Estimates for ideal, clean interfaces

[estimated r²SCAN+rVV10] P6422 TaSi2(10-11) on Pnma TiSi(110): work of separation = 3.32 J/m²
[estimated r²SCAN+rVV10] orthorhombic NiGe(001)/tetragonal BaSe₃(100) interface (remark: this method failed a lab check: work of separation): work of separation = 1.1 J/m²
[estimated r²SCAN+rVV10] orthorhombic Nb₂B₃(010)/CsCl-type TiRe(110) interface: work of separation = 4.63 J/m²
[estimated r²SCAN+rVV10] Cmcm ScGe(010) on P-3m1 MgCl2(0001) (remark: this method failed a lab check: work of separation): work of separation = 0.25 J/m²
[estimated r²SCAN+rVV10] B1 LaBi(100)/tetragonal Hf₂Si(211) interface: work of separation = 1.81 J/m²
[estimated r²SCAN+rVV10] orthorhombic Ir₂Si(001)/chalcopyrite CuInTe₂(110) interface (remark: this method failed a lab check: work of separation): work of separation = 1.83 J/m²
[estimated r²SCAN+rVV10] hexagonal Pt₂Ge(10-11)/tetragonal SnO₂(110) interface (remark: this method failed a lab check: work of separation): work of separation = 1.84 J/m²
[estimated r²SCAN+rVV10] P63/mmc PtSn(10-10) on Pm-3m PrMg(100): work of separation = 2.63 J/m²